Estimates from a network trained on simulations for real and hypothetical materials (not first-principles results)

crystal & space group & case & functional & result \\
\hline
TiAl$_4$Ge$_2$C$_2$ & Pmmm, no. 47 & - & ML-revTPSS & estimated band-gap energy 0.00 eV \\
BaLaAgO$_3$ & Pnma, no. 62 & at 300 K & ML-r2SCAN+rVV10 & monoisotopic lattice thermal conductivity 1.89 W/m·K \\